{"compound": "Ba3MgPdO6", "space_group": "R-3c, No. 167", "system": "Ba-site K", "method": "ML-HSE06", "remark": "further charges may be stable", "transition level above valence band (0/-1) [eV]": 0.4}
{"compound": "HfSnS3", "space_group": "Pnma, No. 62", "system": "Hf-site Nb", "method": "ML-HSE06", "remark": "further charges may be stable", "transition level above valence band (0/-1) [eV]": 1.2}